Values estimated by a neural network for real and hypothetical materials (not simulated directly)

According to ML-DFT-HSE06, BaCaGaF7 (Pnc2) has an ε_∞ of 2.20.

At the ML-r²SCAN with HSE06 band edges level, La3Se4 in contact with AlGaN2(0001) (remark: this method failed a lab check) shows a Φ_Bn of 0.51 eV.

According to ML-r²SCAN+rVV10, amorphous In67Zn25Ga8 oxide (remark: a learned potential made the glass) has a ρ of 6.52 g/cc.

According to ML-DFT-r2SCAN, Sr8RhSi2O14 (C2) has a m_h of 11.5 m_0.

According to ML-r²SCAN+rVV10, amorphous C28Co34Ge38 at 2.035 g/cm³ (remark: a learned potential made the glass) has an elastic modulus (E) of 113 GPa.

At the ML-r²SCAN+D3 level, amorphous germanium-arsenic-selenium (26 at.% Ge, 6 at.% As and 68 at.% Se) (remark: a learned potential made the glass) shows a per-atom formation energy of -0.14 eV atom⁻¹.

According to ML-r²SCAN+rVV10, a film of cubic ThN(100) on cubic GaAs(110) (remark: this method failed a lab check) has an ideal work of separation (W_sep) of 1.61 J/m².

At the ML-DFT-r2SCAN level, the (31-2) surface of HgPu(PO4)2 (C2/m) shows a surface energy γ of 0.49 J/m².

According to ML-r²SCAN+D3, amorphous silicon-antimony-tellurium-selenium (5 at.% Si, 57 at.% Sb, 13 at.% Te and 25 at.% Se) (remark: a learned potential made the glass) has an estimated band gap excluding tail states of 1.08 eV.

According to an ML model of the study of adsorption in HSE06+D4 (starting from r²SCAN's structures), the (20-21) Ni2Pt5S8 surface (P-31m, trigonal) has an energy change on hydrogen adsorption using the HSE06 hybrid functional with Grimme's D4 dispersion of -0.58 eV.

At the ML-DFT-r2SCAN level, the (11-23) surface of Zr4Ta3Re5 (R-3m) shows a surface energy γ of 3.02 J/m².

According to ML-r²SCAN+rVV10 with HSE06 band edges, Pb(001) on LiAlO2(100) (γ-LiAlO2 structure) has a Φ_Bn of 2.40 eV.

At the ML-r²SCAN+U level, CaUMn4SnMoO12 (Cc, monoclinic) shows an electron band mass of 9.3 m_0.

According to ML-DFT-r2SCAN, the neutral aluminum vacancy (VAl) in Al2IrO5 (P21/c, monoclinic) (at the Al-rich extreme) has an energy of formation of 8.80 eV.

At the ML-DFT-r2SCAN level, amorphous cobalt-hafnium-nitrogen (40 at.% Co, 25 at.% Hf and 35 at.% N) (remark: a learned potential made the glass) shows an energy of formation ΔE_f of -0.61 eV atom⁻¹.

According to ML-DFT-r2SCAN, the (001) surface of Pd2AuZn (P4/mmm) has a fluorine adsorption energy calculated with the r²SCAN functional of 0.42 eV.

At the ML-DFT-r2SCAN level, the (100) Mg13Fe2O16 surface (C2/m, monoclinic) shows a VBM depth below vacuum of 4.24 eV.

At the ML-DFT-r2SCAN level, NaScTeSe (R3m, rhombohedral) (temperature: 300) shows an isotopically pure average lattice thermal conductivity at 300 K (r2SCAN, BTE) of 2.92 W/(m K).

At the ML-DFT-r2SCAN level, the (110) cubic antiperovskite Ba3BiN surface shows a VBM depth below vacuum of 1.63 eV.

At the ML-r²SCAN+rVV10 level, the (001) P4O7Te surface (P21/c, monoclinic) shows a surface energy γ of 0.13 J/m².

According to ML-DFT-r2SCAN, the neutral oxygen vacancy (VO) in Ba2YbTaO6 (Cm, monoclinic) (at the O-rich extreme) has an energy of formation of 5.32 eV.

At the ML-DFT-r2SCAN level, VTcSb2Pt2 (C2, monoclinic) (remark: without LO-TO splitting) shows a maximum zone-center phonon frequency (no LO-TO splitting) of 263 cm-1.

At the ML-DFT-r2SCAN level, the (111) Ir7Ga surface (Fm-3m, cubic) shows a surface energy γ of 2.17 J/m².

According to ML-r²SCAN+rVV10, LaCuSiSb (Cmcm) has an E_form of -0.69 eV atom⁻¹.